compound; symmetry; case; method; result
Sn3AuS2; I4mm; -; ML-r2SCAN; shear modulus 22.0 GPa
NiCu(CO3)2; R-3; -; ML-HSE06; predicted band gap 2.95 eV
Sn4Ir3 (210); Pnma; -; ML-r2SCAN+rVV10; work function 4.52 eV
PdNi6CuSr4Ba4; Pmm2; -; ML-r2SCAN; phonon-limited resistivity at 300 K 49 μΩ cm
Sn5Te6; C2/m; -; ML-r2SCAN; shear modulus 15.3 GPa
CuInTe2(103)/SiC2N4(111); -; -; ML-r2SCAN+rVV10 with HSE06 band edges; valence offset (film less substrate) 2.10 eV
Fe2SBr2; Pc; -; ML-r2SCAN+rVV10; hole mass 11.5 m_e
Na4Li4SeSO10; P-1; (001) surface; ML-r2SCAN; ionization energy 4.73 eV
Zn13Te2 (010); P-1; -; ML-RPBE; adsorption energy of OOH by RPBE 3.54 eV
Ce; P63/mmc; dilute Ag solute; ML-r2SCAN; heat of solution from its element 0.15 eV
HfZr2GeO8; P1; at 300 K; ML-r2SCAN; isotopically pure lattice thermal conductivity 4.7 W/(m K)
P18H12N6NiCo4; P-1; -; ML-r2SCAN+rVV10; mean electron effective mass 3.7 m_e